Estimated by a model fitted to DFT

Task: estimate the estimated r²SCAN+rVV10 result for orthorhombic TaNi₃ (001) deposited on tetragonal K₂PdCl₄ (111) (remark: this method failed a lab check: work of separation).
Answer: interfacial work of separation 1.5 J m-2

Q: What does estimated r²SCAN+rVV10 give for cubic Co₂MnSn (110) deposited on hexagonal Ti₃Se₄ (101̄0)?
A: The interfacial work of separation is 1.7 J m-2.

Task: estimate the estimated r²SCAN+rVV10 result for cubic Th (111) deposited on monoclinic ZnSiO₃ (110) (remark: this method failed a lab check: work of separation).
Answer: interfacial work of separation 2.3 J m-2

Task: estimate the estimated r²SCAN+rVV10 result for LiTaO₃ (101̄0) with a Pb (001) overlayer (remark: this method failed a lab check: a work of adhesion's change between two substrates).
Answer: interfacial work of separation 0.4 J m-2

Q: What does estimated r²SCAN+rVV10 give for cubic Ir (100) deposited on cubic TmTl (110)?
A: The interfacial work of separation is 4.4 J m-2.

Task: estimate the estimated r²SCAN+rVV10 result for Pm-3m RuAl(100) on R-3m NiCl2(0001) (remark: this method failed a lab check: work of separation).
Answer: interfacial work of separation 0.9 J m-2

Q: What does estimated r²SCAN+rVV10 give for hexagonal MoC (101̄0) deposited on monoclinic V₂Se₉ (110) (remark: this method failed a lab check: work of separation)?
A: The interfacial work of separation is 1.3 J m-2.

Task: estimate the estimated r²SCAN+rVV10 result for Fm-3m Ni(110) on Pnma PrScO3(100) (remark: this method failed a lab check: work of separation).
Answer: interfacial work of separation 1.9 J m-2

Q: What does estimated r²SCAN+rVV10 give for BeAl₂O₄ (101) with a CuPd (110) overlayer (remark: this method failed a lab check: a work of adhesion's change between two substrates)?
A: The interfacial work of separation is 1.3 J m-2.

Task: estimate the estimated r²SCAN+rVV10 result for cubic Au (110) deposited on trigonal IrGe₄ (101̄0).
Answer: interfacial work of separation 2 J m-2

Task: estimate the estimated r²SCAN+rVV10 result for tetragonal Cu₂ZnSnS₄ (001) deposited on tetragonal SrMoO₄ (001).
Answer: interfacial work of separation 0.9 J m-2

Q: What does estimated r²SCAN+rVV10 give for tetragonal Sr₂Nb₅O₉ (001) deposited on rhombohedral Bi (011̄2)?
A: The interfacial work of separation is 0.8 J m-2.

Q: What does estimated r²SCAN+rVV10 give for tetragonal NbAs (001) deposited on hexagonal BaAg₅ (112̄1)?
A: The interfacial work of separation is 2.3 J m-2.

Task: estimate the estimated r²SCAN+rVV10 result for Pnma PdGe(011) on P63/mmc Hf(0001).
Answer: interfacial work of separation 3.4 J m-2

Q: What does estimated r²SCAN+rVV10 give for corundum-type Al₂O₃ (011̄2) with an AgMg (110) overlayer (remark: this method failed a lab check: a work of adhesion's change between two substrates)?
A: The interfacial work of separation is 1.2 J m-2.

Q: What does estimated r²SCAN+rVV10 give for orthorhombic Rb₂PtS₂ (001) deposited on rhombohedral GeTe (112̄0)?
A: The interfacial work of separation is 0.4 J m-2.

Q: What does estimated r²SCAN+rVV10 give for rhombohedral Sb (0001) deposited on cubic TbHg (110)?
A: The interfacial work of separation is 1.3 J m-2.

Q: What does estimated r²SCAN+rVV10 give for hexagonal Tc (0001) deposited on cubic NiAl (111)?
A: The interfacial work of separation is 4.2 J m-2.

Task: estimate the estimated r²SCAN+rVV10 result for orthorhombic Bi₂GeO₅ (100) deposited on trigonal Cs₂PtC₂ (101̄0).
Answer: interfacial work of separation 0.4 J m-2

Q: What does estimated r²SCAN+rVV10 give for cubic ZnSe (110) deposited on orthorhombic SiS₂ (100)?
A: The interfacial work of separation is 0.2 J m-2.

Q: What does estimated r²SCAN+rVV10 give for hexagonal NbSe₂ (0001) deposited on hexagonal InGaO₃ (0001) (remark: this method failed a lab check: work of separation)?
A: The interfacial work of separation is 0.3 J m-2.

Task: estimate the estimated r²SCAN+rVV10 result for tetragonal TaAs (001) deposited on trigonal Ho₂O₂Se (011̄1) (remark: this method failed a lab check: work of separation).
Answer: interfacial work of separation 1.7 J m-2

Q: What does estimated r²SCAN+rVV10 give for Os(0001) on WO3(−101) (monoclinic tungsten trioxide structure) (remark: this method failed a lab check: a work of adhesion's change between two substrates)?
A: The interfacial work of separation is 0.9 J m-2.

Task: estimate the estimated r²SCAN+rVV10 result for Pm-3m PrHg(110) on R-3m Bi2Te3(0001) (remark: this method failed a lab check: work of separation).
Answer: interfacial work of separation 1.2 J m-2